Estimates, from a fitted model

For each compound: ML-estimated band gap [electron-volts]; ML-estimated Debye temperature [kelvin]
CuI2 (I41/acd): 1.46 136
CoCu2GeSe4: 1.31 255
Ir6Ga32S21: 1.92 302
SiS0.1O1.9: 7.57 544
SrZnSeF: 2.76 277
BaRuBrO2: 1.33 224
CsCr3S5 (C2/m): 1.25 309
Cr0.02Bi0.98SiSe3: 0.75 187
MgSe0.8S0.2: 4.43 385
HfMgTe3: 0.80 194
NaCl0.4I0.6: 6.11 199
RuZn0.48S1.44: 0.95 339
K1.92Na0.08HgO2: 2.95 205
Ca2.97Eu0.03Al2O6: 6.07 603
TlAlTe2: 1.27 153
LiVCu0.2Co0.8O4: 2.10 502
GaCl2.4F0.6: 5.75 169
LiZn0.7Cu0.3BO3: 2.92 510
CsCa0.99Ti0.01I0.75Cl2.25: 5.81 173
Bi2SeBr2O11: 3.79 241
Cs2SnSe2.11S0.89: 2.41 123
Ti6In32S21: 0.81 217
Sc0.1Ga0.9N: 3.46 599
Ba6SiBi6O17: 3.03 244
Cs0.96Rb0.04F: 9.75 172
CsMgAsS3: 2.69 198
Mn0.29TePb0.71: 0.51 160
Cs2AgBiBr5.86I0.14: 2.16 136
Sr3Al2N4: 2.95 441
GeTe0.95Se0.05: 0.66 215
Sr3P3S10Br: 3.42 254
Ba3LaInTe5Se: 1.55 168